# Values estimated by a neural network for possibly hypothetical materials

We ran ML-r2SCAN+rVV10 with HSE06 band edges on a Nb(100) contact to HfSe2 monolayer (remark: this method failed a lab check) and found that its E_c − E_F at the interface is 0.33 eV.